BiF15NZn5 in Imm2, orthorhombic by ML-r2SCAN → mean sound speed 2.36 km/s
Ga3La2Sr3 in C2/m, monoclinic by ML-r2SCAN → mean sound speed 2.09 km/s
Li2Mn3Se4 in P-6m2, hexagonal by ML-r2SCAN+rVV10 → mean sound speed 2.39 km/s
GaRh2SiY in P4/nmm, tetragonal by ML-r2SCAN → mean sound speed 2.61 km/s
CuMg3Pt2Sr3 in P-62m, hexagonal by ML-r2SCAN → mean sound speed 2.18 km/s
CuMnS4Te in Imma, orthorhombic by ML-r2SCAN → mean sound speed 2.76 km/s
Mg2In4Ni9Ge8 in P2/m by ML-r2SCAN → mean sound speed 2.94 km/s
ScSiTh in P2/m, monoclinic by ML-r2SCAN → mean sound speed 2.93 km/s
La3Pt2Mg in P4/mmm by ML-r2SCAN → mean sound speed 1.56 km/s
Bi3FLa5 in I4/mcm, tetragonal by ML-r2SCAN → mean sound speed 2.05 km/s
Ir5Mo in Cmmm, orthorhombic by ML-r2SCAN → mean sound speed 3.74 km/s
AcLaCN2O2 in P21/m by ML-r2SCAN → mean sound speed 2.37 km/s